Estimated by a model fitted to DFT

Ta3N5 (011)/Pd (001) interface / estimated r²SCAN+rVV10 (remark: this method failed its lab check) / work of separation: 2.1 J/m²
P63/mmc Ti(0001) on P63/m PrBr3(10-10) / estimated r²SCAN+rVV10 (remark: this method failed a lab check: work of separation) / work of separation: 1 J/m²
I4/mmm XeF2 (101)/P4mm BaTiO3 (110) / estimated r²SCAN+rVV10 / work of separation: 1.02 J/m²
P4/nmm ZrSiS (001)/R-3m BaGeF6 (11-20) / estimated r²SCAN+rVV10 (remark: this method failed a lab check: work of separation) / work of separation: 0.38 J/m²
R3m NiS (02-21)/P4/mmm CoPt (001) / estimated r²SCAN+rVV10 / work of separation: 3.3 J/m²
P6_3/mmc Zr (0001)/Im-3m Na (110) / estimated r²SCAN+rVV10 / work of separation: 1.3 J/m²
P4_2/mnm SnO2 (110)/Fm-3m LiBr (110) / estimated r²SCAN+rVV10 / work of separation: 0.86 J/m²
P63/mmc NbSe2(0001) on Fm-3m ThN(110) / estimated r²SCAN+rVV10 / work of separation: 2.24 J/m²